triclinic Cu2 O5 Ti1 (space group P-1); ML-hybrid DFT (HSE06); estimated VBM–CBM gap 1.52 eV
rhombohedral O9 P3 Rb1 Zn1 (space group R32); ML-hybrid DFT (HSE06); estimated VBM–CBM gap 6.93 eV